Estimates, from a fitted model

# ML-estimated elastic constant C33 [GPa]; ML-estimated melting point [K]; ML-estimated bulk modulus [GPa]
AlAsF6, 55, 557, 16.7
O2SiCo2Tm, 300, 1827, 172
Sr5Cr3IO12, 200, 1863, 110
AlS, 38, 1374, 31.9
MnSi2, 350, 1498, 152
CaSc2, 60, 1268, 38.1
TbVS4, 110, 1445, 61
TiSiO4, 350, 1677, 173
Bi3.69Ge0.31, 51, 498, 36.5
Zn0.2Fe1.8O3, 280, 1660, 193
YbNi2Ge2C, 210, 1391, 131
hexagonal TiB1.9306Cu0.0394 (#191), 440, 3290, 242
Pr21Si15Ni6Pb, 120, 1541, 71
Mg0.056Hf0.056Al0.817Ga0.071N, 330, 2300, 189
LaGa3, 120, 1394, 67
CoPdF6, 100, 784, 29.1
YbH3C0.85Ti0.15N3, 110, 1051, 55
tetragonal YCu2Ni2C (#139), 230, 1347, 141
YbAsSe4, 61, 981, 33.6
Sr2Mg3Si4O13, 190, 1730, 94
Tl3SbO3, 39, 760, 23.9
LaTl2, 80, 1343, 51
rhombohedral TlLi9Te5 (#167), 51, 1141, 25.8
CuMoO2, 460, 1677, 159
GdMgO3, 270, 2135, 147
Li2CoH4, 100, 770, 43.6
Si3SeO8, 75, 955, 38.0
F0.1As0.9, 57, 651, 32.1
Rb0.96K0.04EuO2, 120, 1866, 77
K2Na3S2Br3O14, 55, 672, 25.5
tetragonal Li2LuB2C (#139), 180, 1787, 99
Sr(HO)2, 36, 1016, 31.8